orthorhombic AsCa₆Cl₁₂Eu₄Sb₃Sr₂ (C222) / ML-r2SCAN+rVV10 / electron effective mass m*: 0.55 mₑ
monoclinic Cl₆InNaZn₂ (C2/c), (110) face / ML-r2SCAN+rVV10 / surface energy: 0.23 J/m^2
monoclinic BaO₆RhRu (P2₁) / ML-r²SCAN / hole effective mass mh*: 7.1 mₑ
rhombohedral As₂OS₂ (R3m), (0001) face / ML-r²SCAN / surface energy: 0.08 J/m^2
tetragonal MgO₆W₂ (P4₂/mnm) / ML-r²SCAN / K0: 211 GPa
tetragonal Ge₄IrRh₄Sc (P4/nmm) / ML-r²SCAN / K0: 187 GPa
film of Cs₂HgO₂ (110) [I4/mmm] on La₂O₂Se (01-11) [P-3m1] / ML-r2SCAN+rVV10 with HSE06 band edges / valence-band edge of the film above that of the substrate: -1.27 eV
monoclinic AsSi (C2/m), (201) face / ML-r²SCAN / surface energy: 0.09 J/m^2
monoclinic ClLa₃O₈Si₂ (C2/c) / ML-r²SCAN (remark: without LO-TO splitting) / highest phonon wavenumber at q = 0 (without LO–TO splitting): 1002 cm⁻¹
amorphous In₀.₇Ti₀.₃ON₀.₄₃/Si heterojunction / ML-r2SCAN with hybrid band edges (remark: a learned potential made the glass; this method failed a lab check) / conduction band offset (insulator relative to the semiconductor): -0.74 eV
monoclinic As₂Sr₄Te (Cc), (021) face / ML-r2SCAN+rVV10 / surface energy: 0.79 J/m^2
P₀.₄₃Se₀.₂₂S₀.₂₂Te₀.₁₃ glass / ML-r2SCAN with HSE06's shift (remark: a learned potential made the glass; this method failed a lab check) / estimated optical band gap Eg from the Tauc plot: 1.44 eV
Rh (110) [Fm-3m] deposited on GaAs (100) [F-43m] / ML-r2SCAN+rVV10 with HSE06 band edges (remark: this method failed a lab check) / n-SBH: 0.99 eV
orthorhombic O₃₁Sn₁₆ (Fmm2), (111) face, from the bulk band edges / ML-HSE / VBM depth below vacuum: 7.80 eV
TiMoZn6 (P4/mmm) / ML-r²SCAN / ħω_p: 3.44 eV
junction between ZnSe and GaP₀.₀₆₂₅As₀.₉₃₇₅ grown on GaAs(001) / ML-HSE06+SOC (remark: this method failed a lab check) / valence-band edge of the first layer above that of the second layer: -0.88 eV
tetragonal Sn (I4₁/amd), Ga at infinite dilution / ML-r²SCAN / ΔH_sol (elemental solute reference): 0.26 eV
triclinic K₂O₂Sr (P-1), (01-1) face / ML-r2SCAN+rVV10 / VBM depth below vacuum: 2.24 eV
monoclinic F₄Fr₂Zn (Pc) / ML-HSE / estimated electronic band gap: 6.24 eV
amorphous Lu0.7Hf0.3O1.2N0.3 on InGaAs2 / ML-r2SCAN with hybrid band edges (remark: a learned potential made the glass; this method failed a lab check) / conduction band offset (insulator relative to the semiconductor): 2.44 eV
Ti₂Ga/3C-SiC (110) / ML-r²SCAN / interfacial energy σ: 1.44 J/m^2
tetragonal Co₆Ge₉Sc₄Te₃ (I4/mmm), (001) face / ML-r²SCAN / E_vac − EF: 4.91 eV
rhombohedral Al₂Ni₃S₉Sr₃ (R-3m) / ML-r2SCAN+rVV10 (remark: without LO-TO splitting) / highest phonon wavenumber at q = 0 (without LO–TO splitting): 500 cm⁻¹
Te₀.₆₄Se₀.₂₁Si₀.₁₁As₀.₀₄ glass / ML-r2SCAN+D3 (remark: a learned potential made the glass) / estimated bandgap without tail states: 1.09 eV
cubic MgS₄Y₂ (Fd-3m), (100) face / ML-r²SCAN / VBM depth below vacuum: 5.95 eV
orthorhombic GaPd₃ (Cmcm), (010) face / ML-r²SCAN / surface energy: 1.46 J/m^2
orthorhombic Fe₂O₃ (Pbcn), nitrogen dopant on an oxygen site / ML-r2SCAN with HSE06 band edges (remark: further charges may be stable) / donor level (+1/0) above Ev: 1.21 eV
Pt3Sn(111) on LiF(110) (rock salt structure) / ML-r2SCAN+rVV10 with HSE06 band edges / n-SBH: 6.30 eV
Na2AlGaMoO7 (P-1), (010) surface, from the bulk band edges / ML-r²SCAN / VBM depth below vacuum: 6.13 eV
monoclinic Cs₃O₈P₂Y (P2₁), aluminum dopant on an yttrium site / ML-DD-RSH-CAM (remark: further charges may be stable) / acceptor level (0/-1) above Ev: 7.53 eV
monoclinic O₇Rb₂Zr₃ (C2/m), (110) face / ML-r²SCAN / VBM depth below vacuum: 4.90 eV
rhombohedral Hf₄S₈Sr (R-3m), (0001) face / ML-r²SCAN / E_ads(H) from r2SCAN: 0.35 eV